Estimates, from a fitted model

Table. ML-estimated Debye temperature θ_D [K].
YGe₃Pd (Cmmm, orthorhombic) 273
SrAg₂GeSe₄ 176
CuC₆ 565
YbPdSi₃ 339
Rb2Mn2Fe4P2O9 356
LuGa₆Sn₆ 235
ScGa₅Pd 309
HfLaTi 186
PrNb (Im3̄m, cubic) 173
P₃Si₃Rh 561
Ce₀.₉₁Fe₃.₆₈Pt₀.₃₂Sb₁₁.₉₇ 291
TmPd2P2 (I4/mmm) 287
BaCu₂SnN₂Se₂ 247
PrSiNi 263
Fe₀.₇₁Rh₁.₂₉ 408
KCoC2 295
La₂NbIr₂ 176
CaPtSb₂ 225
DySi₂Co₄ (P4₂/mnm, tetragonal) 452
PrTaSb 211
YNiN2 466
CeBi₂Pt₂ 161
TmCuSn₃ 230
Ca5NiWO9 477
Li₈Sm₇Sb₁₀ 259
LaTa₆Sb₅ 262
Ba₅Cr₀.₇La₀.₃O₅ 237
Sr3Zn7P8Ge 356
Yb₂MgZn₁₆ 320
Mo₃CoSi₃ 552
Ir₀.₆Mn₂.₄Sn 295
Ag2PdS2 172